The numbers that follow are not calculations or measurements: all are machine-learned estimates of what the specified method would give. Some random noise has been added.

In the case of F on Si's site next to Pt on Si's site in zinc-blende SiGe (F-43m, an ordered alloy), the E_bind for neutral pair from neutral constituents (energy released on pairing) from ML-predicted HSE06 is about 1.13 eV.
We consider diamond-cubic Ge containing the F interstitial attached to a cluster of three Al substituted next to a vacancy, for which the ML-predicted HSE06 neutral-interstitial binding energy is 3.62 eV.
For a system consisting of the complex formed when one N atom in an interstitial position joins a vacancy with four Bi on neighbouring lattice sites in diamond cubic Si (Fd-3m) (remark: all defects neutral), the ML-predicted HSE06 binding energy of the added interstitial is about 0.75 eV.
Turning to a monovacancy with one Zn and two Ge substituted in its first shell in diamond cubic Si, the ML-predicted HSE06 full dissociation energy (cost of separating the cluster into a vacancy and individual dopants, all neutral) amounts to 2.9 eV.
Evaluating the binding energy Eb (> 0 is attractive) for neutral pair from neutral constituents for the Zn_{i}–Cd_{Ge} complex in zincblende SiGe (modeled as an ordered alloy) with ML-predicted HSE06 gives 1.9 eV.
The ML-predicted HSE06 prediction for the Eb for neutral pair from neutral constituents (positive means attraction) of Al on Si's site next to Zr on Ge's site in zinc-blende SiGe (F-43m, an ordered alloy) is 0.0 eV.
At the ML-predicted HSE06 level, the trap binding energy (last interstitial only, all species neutral, positive if trapped) for an extra Al atom between lattice sites held at the As4V complex in α-Ge is 3.5 eV.
Within the ML-predicted HSE06 approximation, the binding energy of the complex for neutral defects (positive = bound) for a pair made of an interstitial O atom and Sb on a lattice site in Ge takes the value 0.54 eV.
Next is a vacant site bordered by three In and one B in substitutional positions in diamond-cubic Ge (Fd-3m), where ML-predicted HSE06 puts the overall cluster binding energy (all species neutral, positive when more stable than the fully separated parts) at about 3.1 eV.
In the ML-predicted HSE06 description of Si-I containing interstitial Al attached to a vacant site bordered by two N in substitutional positions, the incremental binding energy (separate cluster and interstitial minus the combined complex, all neutral) is 3.84 eV.
The ML-predicted HSE06 functional places the complex binding energy for neutral defects (positive means attraction) for a defect pair of the Cu interstitial and the Ru interstitial in α-Ge at 0.90 eV.
The ML-predicted HSE06 binding energy of the added interstitial for one H atom in an interstitial position bound to a vacancy whose nearest neighbours include two P in diamond cubic Si (Fd-3m) (remark: all defects neutral) is 2.4 eV.
If ML-predicted HSE06 is used for the O-Al pair (Oᵢ–Alᵢ) in zinc blende Si₀.₅Ge₀.₅ (ordered alloy phase), the resulting E_b for neutral defects (isolated defects minus complex) is 0.9 eV.
ML-predicted HSE06 puts the binding energy of the complex for neutral defects (isolated defects minus complex) for a complex of a beryllium-on-germanium substitution and the fluorine interstitial in zincblende SiGe (an ordered alloy) at about 1.79 eV.
Method: ML-predicted HSE06; property: neutral-interstitial binding energy; structure: a cluster of four Se substituted next to a vacancy in diamond cubic silicon with the Pt interstitial attached; value: 0.9 eV.
At the ML-predicted HSE06 level, the pairing energy (positive if bound) for neutral pair from neutral constituents for the La-B pair (LaSi–BSi) in zinc-blende Si0.5Ge0.5 (ordered alloy structure) is 0.7 eV.
The table lists the ML-predicted HSE06 binding energy of the complex (isolated defects minus complex) for neutral pair from neutral constituents for a pair made of a Se substitutional on Si and a Ta substitutional on Ge in zincblende SiGe (F4̄3m, alloy in an ordered configuration) as 1.13 eV.
System: the Te2AsV cluster in diamond cubic elemental silicon (remark: all defects neutral); functional: ML-predicted HSE06; total cluster binding energy: about 7.33 eV.
